Values estimated by a neural network for possibly hypothetical materials.

[ML-r²SCAN+rVV10] 1L WSSe (Se side down) supported on Cu(111): unrelaxed W_sep = 0.73 J m-2
[ML-DFT (r2SCAN)] Sr3Cl5F in Cmcm: CBM effective mass = 0.58 m₀